Surrogate-model predictions for known or invented materials (not calculations).

Within ML-r2SCAN with HSE06 band edges, O on the P site (O_P) in RhP2 [P21/c] (growth conditions giving the lowest defect formation energy) (remark: further charges may be stable) is found to have a ΔH_f (E_F = E_VBM + E_g/2) of 1.69 eV.

Within an ML model of the study of a defect (r2SCAN, against HSE06's band edges), an interstitial F atom (F_i) in Sn3Zn3Cu6Se4S8 [Cm] (remark: further charges may be stable) is found to have a mid-gap defect formation energy in the most favourable chemical-potential limit of 1.33 eV.

Zr on the Er site (Zr_Er) in CdErCsTe3 [Cmcm] (growth conditions giving the lowest defect formation energy) was studied in ML-r2SCAN+rVV10 with HSE06 band edges (remark: further charges may be stable), where its ΔH_f (E_F = E_VBM + E_g/2) equals 0.48 eV.

Within an ML model of the study of a defect (r2SCAN, against HSE06's band edges), P on the S site (P_S) in Sn2Zn2S3O [R-3m] (remark: further charges may be stable) is found to have a mid-gap defect formation energy in the most favourable chemical-potential limit of 0.58 eV.

N on the O site (N_O) in ZnMg5O6 [C2/m] (growth conditions giving the lowest defect formation energy) was studied in ML-r2SCAN with HSE06 band edges (remark: further charges may be stable), where its ΔH_f (E_F = E_VBM + E_g/2) equals 2.86 eV.

Within ML-r2SCAN with HSE06 band edges, an interstitial H atom (H_i) in TaCsB2O6 [Pmn21] (growth conditions giving the lowest defect formation energy) (remark: further charges may be stable) is found to have a ΔH_f (E_F = E_VBM + E_g/2) of 0.01 eV.

Within ML-r2SCAN+rVV10 with HSE06 band edges, Te on Sn's site in K2CaSnTe4 [I-42m] (in the growth that favours it most) (remark: further charges may be stable) is found to have a ΔH_f (E_F = E_VBM + E_g/2) of 1.40 eV.

An interstitial H atom (H_i) in Sn64Ni [R-3m] was studied in an ML model of the study of a defect (r2SCAN, against HSE06's band edges) (remark: further charges may be stable), where its mid-gap defect formation energy in the most favourable chemical-potential limit equals 1.45 eV.

Within ML-r2SCAN with HSE06 band edges, B on Mn's site in Mn2O(BO3) [P21/c] (in the growth that favours it most) (remark: further charges may be stable) is found to have a ΔH_f (E_F = E_VBM + E_g/2) of 2.17 eV.

Within ML-r2SCAN+rVV10 with HSE06 band edges, interstitial As in Rb3AsSe3 [P213] (in the growth that favours it most) (remark: further charges may be stable) is found to have a ΔH_f (E_F = E_VBM + E_g/2) of 1.61 eV.

Within ML-r2SCAN with HSE06 band edges, Br on Te's site in MgTe [Fm-3m] (in the growth that favours it most) (remark: further charges may be stable) is found to have a ΔH_f (E_F = E_VBM + E_g/2) of -0.53 eV.

Within an ML model of the study of a defect (r2SCAN, against HSE06's band edges), an interstitial F atom (F_i) in TaAlSr2O6 [Fm-3m] (remark: further charges may be stable) is found to have a mid-gap defect formation energy in the most favourable chemical-potential limit of 3.53 eV.

Mg on the La site (Mg_La) in SnAgLa3SO7 [Cc] (growth conditions giving the lowest defect formation energy) was studied in ML-r2SCAN with HSE06 band edges (remark: further charges may be stable), where its ΔH_f (E_F = E_VBM + E_g/2) equals 1.27 eV.

Within ML-r2SCAN+rVV10 with HSE06 band edges, Mg on the In site (Mg_In) in In8Se3S9 [P-1] (growth conditions giving the lowest defect formation energy) (remark: further charges may be stable) is found to have a ΔH_f (E_F = E_VBM + E_g/2) of 0.76 eV.

S on the F site (S_F) in Pr4Na5Si4O16F [I-4] (growth conditions giving the lowest defect formation energy) was studied in ML-r2SCAN with HSE06 band edges (remark: further charges may be stable), where its ΔH_f (E_F = E_VBM + E_g/2) equals 1.55 eV.

Within ML-r2SCAN+rVV10 with HSE06 band edges, Se on the S site (Se_S) in HfP2S6 [Fdd2] (growth conditions giving the lowest defect formation energy) (remark: further charges may be stable) is found to have a ΔH_f (E_F = E_VBM + E_g/2) of 0.03 eV.

Within an ML model of the study of a defect (r2SCAN, against HSE06's band edges), an interstitial Pt atom (Pt_i) in Hg2Ge2AsP3 [C2] (remark: further charges may be stable) is found to have a mid-gap defect formation energy in the most favourable chemical-potential limit of 2.37 eV.

Within ML-r2SCAN+rVV10 with HSE06 band edges, La on the Sr site (La_Sr) in Sr12Mg3Te16W3Se5 [P4/n] (growth conditions giving the lowest defect formation energy) (remark: further charges may be stable) is found to have a ΔH_f (E_F = E_VBM + E_g/2) of 0.39 eV.

Al on the Mg site (Al_Mg) in MgGeO3 [Pnma] was studied in an ML model of the study of a defect (r2SCAN, against HSE06's band edges, with one trapped carrier's self-interaction removed) (remark: further charges may be stable), where its mid-gap defect formation energy in the most favourable chemical-potential limit equals -0.11 eV.

Within ML-r2SCAN with HSE06 band edges, the O vacancy (V_O) in CaSnC2O6 [P63/mmc] (growth conditions giving the lowest defect formation energy) (remark: further charges may be stable) is found to have a ΔH_f (E_F = E_VBM + E_g/2) of 2.23 eV.

An interstitial H atom (H_i) in AlIn3Sb4 [I-42m] (growth conditions giving the lowest defect formation energy) was studied in ML-r2SCAN+rVV10 with HSE06 band edges (remark: further charges may be stable), where its ΔH_f (E_F = E_VBM + E_g/2) equals 1.87 eV.

Within an ML model of the study of a defect (r2SCAN+rVV10, against HSE06's band edges), an interstitial Li atom (Li_i) in AlSbTe3 [R3m] (remark: further charges may be stable) is found to have a mid-gap defect formation energy in the most favourable chemical-potential limit of 0.75 eV.

Within ML-r2SCAN with HSE06 band edges, Al on the Sn site (Al_Sn) in SnZn2SiAs4 [I-4] (growth conditions giving the lowest defect formation energy) (remark: further charges may be stable) is found to have a ΔH_f (E_F = E_VBM + E_g/2) of -0.21 eV.

Within an ML model of the study of a defect (r2SCAN+rVV10, against HSE06's band edges, with one trapped carrier's self-interaction removed), S on the Cl site (S_Cl) in HfAg2I2Cl4 [P2/c] (remark: further charges may be stable) is found to have a mid-gap defect formation energy in the most favourable chemical-potential limit of 0.39 eV.

N on the Te site (N_Te) in SnV5U3SrTe2Se11 [C2/c] was studied in an ML model of the study of a defect (r2SCAN+rVV10, against HSE06's band edges) (remark: further charges may be stable), where its mid-gap defect formation energy in the most favourable chemical-potential limit equals 2.13 eV.

Cu on Cd's site in CdZn4Se5 [R3m] (in the growth that favours it most) was studied in ML-r2SCAN with HSE06 band edges (remark: further charges may be stable), where its ΔH_f (E_F = E_VBM + E_g/2) equals 0.05 eV.

The O vacancy (V_O) in Mg2O5P [P-1] (growth conditions giving the lowest defect formation energy) was studied in ML-r2SCAN with HSE06 band edges (remark: further charges may be stable), where its ΔH_f (E_F = E_VBM + E_g/2) equals 0.71 eV.

Within ML-r2SCAN with HSE06 band edges, O on the P site (O_P) in AlGeP3 [Pnma] (growth conditions giving the lowest defect formation energy) (remark: further charges may be stable) is found to have a ΔH_f (E_F = E_VBM + E_g/2) of 2.61 eV.

Within ML-r2SCAN with HSE06 band edges, vanadium on the Ca site in ScAgCaS3 [P21/m] (growth conditions giving the lowest defect formation energy) (remark: further charges may be stable) is found to have a ΔH_f (E_F = E_VBM + E_g/2) of 1.02 eV.

Within ML-r2SCAN+rVV10 with HSE06 band edges, Hf on the La site (Hf_La) in La6K6Te9Se10 [C2/m] (growth conditions giving the lowest defect formation energy) (remark: further charges may be stable) is found to have a ΔH_f (E_F = E_VBM + E_g/2) of 1.14 eV.

Within ML-r2SCAN+rVV10 with HSE06 band edges, Li on the Ge site (Li_Ge) in GeTe [R3m] (growth conditions giving the lowest defect formation energy) (remark: further charges may be stable) is found to have a ΔH_f (E_F = E_VBM + E_g/2) of -0.35 eV.

Within ML-r2SCAN with HSE06 band edges, P on the Ge site (P_Ge) in Mg2Ge [Fm-3m] (growth conditions giving the lowest defect formation energy) (remark: further charges may be stable) is found to have a ΔH_f (E_F = E_VBM + E_g/2) of 0.07 eV.